Estimated by a model fitted to DFT

- P2_1/c Pt5Se4 (001)/P6_3/mmc Hf (10-11) stack: estimated r²SCAN+rVV10 work of separation 3.35 J/m²
- I4/mcm Mo5Si3 (101)/P3_121 GaPO4 (10-10) stack: estimated r²SCAN+rVV10 (remark: this method failed a lab check: work of separation) work of separation 1.74 J/m²